Machine-learning estimates, not calculations

Pd(111) on Ga-ended Ti2GaC(0001) (211 MAX structure) | ML-predicted r2SCAN+rVV10 (remark: this method has passed no lab check, and failed one on pairs that react) | interface separation energy: 4.27 J m-2
Pnma NiGe(001) on Pnma Ca2Sn(100) | ML-predicted r2SCAN+rVV10 (remark: this method failed a lab check: work of separation) | work of separation per unit area: 1.52 J m-2
cubic VN(100) grown on hexagonal Co(10-11) | ML-predicted r2SCAN+rVV10 | work of separation per unit area: 2.9 J m-2
Fm-3m Fe3Al(111) on F-43m GaAs(111)B | ML-predicted r2SCAN+rVV10 (remark: this method failed a lab check: work of separation) | work of separation per unit area: 2.77 J m-2
hexagonal WN(10-12) grown on orthorhombic BiF3(100) | ML-predicted r2SCAN+rVV10 (remark: this method failed a lab check: work of separation) | work of separation per unit area: 1.97 J m-2
Pnma Na2S5(110) on Fddd Ag2SO4(011) | ML-predicted r2SCAN+rVV10 | work of separation per unit area: 0.74 J m-2
Ta(110) in contact with HfO2(111) (baddeleyite type) | ML-predicted r2SCAN+rVV10 (remark: this method failed a lab check: a work of adhesion's change between two substrates) | interface separation energy: 2.26 J m-2
P63/mmc Mg(10-11) on Pnma PtSi(100) | ML-predicted r2SCAN+rVV10 | work of separation per unit area: 2.47 J m-2
cubic Ir3Ge7(100) grown on fcc Pt(100) | ML-predicted r2SCAN+rVV10 | work of separation per unit area: 4.01 J m-2
half-Heusler LiAlSi(110) grown on tetragonal ZnSnAs2(101) | ML-predicted r2SCAN+rVV10 | work of separation per unit area: 1.05 J m-2
fcc Au(111) grown on rutile RuO2(100) | ML-predicted r2SCAN+rVV10 | work of separation per unit area: 1.03 J m-2
B27-TiB(101) grown on hexagonal La(0001) | ML-predicted r2SCAN+rVV10 | work of separation per unit area: 2.86 J m-2